Estimates for ideal, clean interfaces

| crystal | theory | remark | work of separation [J/m²] |
|---|---|---|---|
| Cr5B3 (112) [I4/mcm]/RuO2 (110) [P4_2/mnm] stack | ML-estimated r2SCAN+rVV10 | - | 4.33 |
| RuP2 (001) [Pnnm]/KBr (110) [Fm-3m] stack | ML-estimated r2SCAN+rVV10 | - | 0.54 |
| BaSnO3 (110) [Pm-3m]/TiS3 (10-1) [P2_1/m] stack | ML-estimated r2SCAN+rVV10 | - | 0.77 |
| Zr(0001) on Ta-ended TaN(10−11) (tungsten carbide structure) | ML-estimated r2SCAN+rVV10 | this method has passed no lab check, and failed one on pairs that react | 4.33 |
| PtS2 (0001) [P-3m1]/MgBe2N2 (0001) [P-3m1] stack | ML-estimated r2SCAN+rVV10 | - | 0.38 |
| MgAs4 (100) [P4_12_12]/SiS2 (010) [Ibam] stack | ML-estimated r2SCAN+rVV10 | - | 0.21 |
| HfSi (210) [Pnma]/Co2Si (100) [Pnma] stack | ML-estimated r2SCAN+rVV10 | - | 4.12 |
| BaNb4O6 (001) [P4/mmm]/Ir2Si (010) [Pnma] stack | ML-estimated r2SCAN+rVV10 | - | 1.83 |
| AuZn (110) [Pm-3m]/Cs (100) [Im-3m] stack | ML-estimated r2SCAN+rVV10 | - | 1.05 |
| TbHg (111) [Pm-3m]/C (0001) [P6_3/mmc] stack | ML-estimated r2SCAN+rVV10 | - | 0.95 |
| LaPd3 (100) [Pm-3m]/YPt3 (110) [Pm-3m] stack | ML-estimated r2SCAN+rVV10 | - | 3.73 |
| ErMg (100) [Pm-3m]/Ta2AlC (0001) [P6_3/mmc] stack | ML-estimated r2SCAN+rVV10 | - | 3.44 |
| P-3m1 Er2O2Se(0001) on P63/mmc InGaO3(0001) | ML-estimated r2SCAN+rVV10 | - | 1.27 |
| KBr (100) [Fm-3m]/BaTe (100) [Fm-3m] stack | ML-estimated r2SCAN+rVV10 | - | 0.22 |
| Fm-3m ScAs(100) on Cmcm YGe(001) | ML-estimated r2SCAN+rVV10 | - | 1.16 |
| RuO2 (100) [P4_2/mnm]/TlBr (110) [Pm-3m] stack | ML-estimated r2SCAN+rVV10 | this method failed a lab check: work of separation | 0.59 |
| P63/mmc Hf(0001) on P4/mmm CuAu(101) | ML-estimated r2SCAN+rVV10 | - | 3.91 |
| Ru (10-10) [P6_3/mmc]/NiS (02-21) [R3m] stack | ML-estimated r2SCAN+rVV10 | - | 3.17 |
| GeTe (11-20) [R3m]/PbS (111) [Fm-3m] stack | ML-estimated r2SCAN+rVV10 | - | 0.32 |
| ScS (100) [Fm-3m]/Pd7Se4 (010) [P2_12_12] stack | ML-estimated r2SCAN+rVV10 | - | 2.04 |
| Hf3Ge2 (110) [P4/mbm]/LiZn (110) [Fd-3m] stack | ML-estimated r2SCAN+rVV10 | - | 2.63 |
| La2SiO5 (−101) covered by Pd (111) | ML-estimated r2SCAN+rVV10 | this method failed a lab check: a work of adhesion's change between two substrates | 1.22 |
| CuCl (100) [F-43m]/NaMgF3 (010) [Pnma] stack | ML-estimated r2SCAN+rVV10 | - | 0.48 |
| BiTi8O7 (010) [Cmmm]/YGe3 (010) [Cmcm] stack | ML-estimated r2SCAN+rVV10 | - | 2.1 |
| Fm-3m InTe(100) on Pm-3m LaPb3(100) | ML-estimated r2SCAN+rVV10 | - | 1.17 |
| V2AlC (0001) [P6_3/mmc]/Ti3AlN (110) [Pm-3m] stack | ML-estimated r2SCAN+rVV10 | - | 4.31 |
| VFeSb (110) [F-43m]/KZnF3 (110) [Pm-3m] stack | ML-estimated r2SCAN+rVV10 | - | 1.33 |
| Pm-3m ThRh3(110) on Pm-3m CsPbF3(100) | ML-estimated r2SCAN+rVV10 | this method failed a lab check: work of separation | 1.7 |
| Ir2Si (010) [Pnma]/ZrO2 (110) [Pca2_1] stack | ML-estimated r2SCAN+rVV10 | this method failed a lab check: work of separation | 2.13 |
| Sr(001) on HfN(110) (rock salt structure) | ML-estimated r2SCAN+rVV10 | this method has passed no lab check, and failed one on pairs that react | 2.22 |
| Pm-3m ZrRu(100) on Im-3m Fe(110) | ML-estimated r2SCAN+rVV10 | - | 4.26 |
| Ag2O (110) [Pn-3m]/SnO2 (100) [P4_2/mnm] stack | ML-estimated r2SCAN+rVV10 | - | 1 |